compound	space group	theory	predicted direct gap Eg,dir with spin-orbit coupling included [eV]
Rb2PtSe3	Cmcm	ML-r²SCAN+rVV10	0.63
Sr2PaScP4	P2/m	ML-r²SCAN+rVV10	0.61
ScWN3	Pmc21	ML-HSE06	2.39
Ti(AsO4)(OH)	P-1, no. 2	ML-r2SCAN	3.44